Ni₃N (101̄1) (P6₃22) on top of TaAs (001) (I4₁md); ML-r²SCAN+rVV10 (remark: this method failed a lab check); separation work: 5.0 J m-2
BiGeSe₂Br (C2/m, #12); ML-hybrid DFT (HSE06); estimated band gap: 1.1 eV
Ni2Rh2Zn (C2/m); ML-DFT (r2SCAN); formation energy per atom: -0.1 eV per atom
Li₄ZnN₂ (Immm, #71), interstitial lithium (Liᵢ) diffusion, ion charge: 3, path: the easiest; ML-r²SCAN on a learned potential's paths; activation barrier for hopping: 0.5 eV
Ba₂EuO₃Cl (0 0 1) surface (P4/nmm, #129); ML-DFT (r2SCAN); valence band maximum below the vacuum level: 4.7 eV
Ni₂Rh₉Pt (P4/mmm, #123); ML-DFT (r2SCAN); bare plasma frequency ωpl: 5.6 eV
Ca3AuAl3Ge2 (P-62m); ML-DFT (r2SCAN); bulk modulus B0: 70 GPa
ordered CaMgGe₀.₅Si₀.₅ (P4mm, #99); ML-DFT (r2SCAN); bulk modulus B0: 50 GPa
KTa₀.₅Sb₀.₅O₃/PbSnO₃ heterojunction, (001) orientation, at the in-plane lattice constant of PbZr₀.₂₅Ti₀.₇₅O₃; an ML model of a dielectric-dependent hybrid + SOC (remark: this method failed a lab check); CBM of PbSnO₃ relative to KTa₀.₅Sb₀.₅O₃: -1.0 eV
amorphous Si56Ti44 oxynitride with 28% N; ML-r²SCAN with HSE06's shift (remark: a learned potential made the glass; this method failed a lab check); estimated E_Tauc: 3.6 eV
Pr₃GaSr (Pm3̄m, #221); ML-r²SCAN+rVV10 (remark: 4f levels left out); estimated band gap: 0.0 eV
Cu₈Be₁₅In₈BTe₃₂ (P4̄, #81); ML-HSEsol; estimated band gap: 0.0 eV